Calculated results with some random noise added

compound, space group, case, theory, remark, result
β-Ga2O3, -, nearest-neighbour pair of Be at a site normally held by Ga and an interstitial Li atom, approximate HSE06, -, ε(+1/0) referenced to the valence band edge 0.59 eV
monoclinic HfO2, -, Sn substituting for Hf directly beside the W_Hf substitutional defect, approximate HSE06, -, transition level for +1/0 relative to the VBM 3.53 eV
h-BN, P63/mmc, vacancy left by a missing N atom directly beside substitutional Mg on the B site, approximate HSE06, -, transition level for 0/-1 relative to the VBM 4.37 eV
α-Al2O3, -, Zn_Al substitution paired with substitutional zirconium on the aluminum sublattice, approximate HSE06, -, thermodynamic charge transition level (+1/0) from the valence band 0.71 eV
C-type Y2O3, -, Ca_Y-V_Y pair, approximate HSE06, the host may rearrange around Ca_Y–v_Y(-1), transition level for -1/-3 relative to the VBM 1.56 eV
alpha-quartz SiO2, P3221, C on O's site next to Ga on Si's site, approximate HSE06, C_O–Ga_Si(-3) may not be converged; C_O–Ga_Si can rearrange into a lower defect, energy of the -2/-3 transition above the valence band top 6.65 eV
diamond cubic Si, -, single Zn atom replacing Si and one B atom in place of a host Si atom side by side, approximate HSE06, at or just beyond a band edge in HSE06, E(+1/0) − E_VBM 0.13 eV